Surrogate-model predictions

InGaZnO4 in P2/m, Ca_Zn-O_i complex, an ordered alloy | estimated HSE06 | E_B (neutral) 0.23 eV
B4 ZnO, one Co atom in an interstitial position and the Zn_i defect side by side | surrogate HSE06 | binding energy (Fermi level at the conduction band's bottom) -0.32 eV
rock-salt MgO, N_O-Te_O pair | estimated HSE06 | binding energy (positive if they attract) (N_O(+1) + Te_O(+3) → N_O–Te_O(+4)) 1.45 eV
zinc-blende GaP, complex of a single Ga vacancy and a single Ta atom replacing Ga at nearest-neighbour separation | estimated HSE06 | binding energy (positive if they attract) (Ta_Ga(+2) + v_Ga(-2) → Ta_Ga–v_Ga(0)) 1.68 eV
cubic GaAs, C_Ga-Cu_Ga complex | surrogate HSE06 | binding energy (positive if they attract) (Fermi level at the valence band's top) 0.37 eV
4H-silicon carbide, scandium-for-carbon substitution paired with vanadium in an interstitial position | ML-HSE06 | E$_{bind}$ for (Sc$_{\mathrm{C}}$–vanadium$_{\mathrm{i}}$)$^{3+}$ from Sc$_{\mathrm{C}}^{+}$ + vanadium$_{\mathrm{i}}^{2+}$ (energy released on pairing) 1.12 eV
β-Ga2O3, complex of W replacing a Ga atom and substitutional Zr on the Ga sublattice | ML-HSE06 | binding energy of the complex formed via W_Ga(+2) + Zr_Ga(+1) → W_Ga–Zr_Ga(+3) -0.65 eV
alpha-Al2O3 in R-3c, nearest-neighbor pair of S replacing an O atom and a La_Al substitution | ML-HSE06 | energy gain upon La_Al(0) + S_O(0) → La_Al–S_O(0) 0.35 eV
β-Si3N4 in P63/m, Zr on Si's site next to interstitial C | ML-estimated HSE06 | binding energy for Zr_Si(0) + C_i(+1) → Zr_Si–C_i(+1) 0.64 eV
wurtzite AlN, As at a site normally held by N directly beside substitutional B on the Al site | ML-HSE06 | E_B (neutral) 1.19 eV
diamond cubic Si, single C atom replacing Si adjacent to Cl substituting for Si | ML-estimated HSE06 | binding energy for all-neutral constituents 1.24 eV
wurtzite BeO in P63mc, Li interstitial adjacent to one C atom in place of a host O atom | estimated HSE06 | complex binding energy, C_O(+2) + Li_i(+1) → C_O–Li_i(+3) -0.8 eV
alpha-Ge, B on Ge's site next to F on Ge's site | ML-HSE06 | pair binding energy at total charge +2 0.87 eV
rhombohedral LaAlO3 in R-3c, Mg_Al-Nb_Al pair | ML-HSE06 | binding energy (positive if they attract) (Mg_Al(-1) + Nb_Al(+2) → Mg_Al–Nb_Al(+1)) 0.42 eV
m-HfO2, first-neighbour pair formed by N substituting for O and a vacancy left by a missing Hf atom | ML-estimated HSE06 | fixed-charge binding energy for N_O(-1) + v_Hf(-1) → N_O–v_Hf(-2) 2.39 eV
wurtzite GaN, interstitial H next to interstitial K | ML-predicted HSE06 | binding energy of the complex formed via H_i(+1) + K_i(+1) → H_i–K_i(+2) -0.13 eV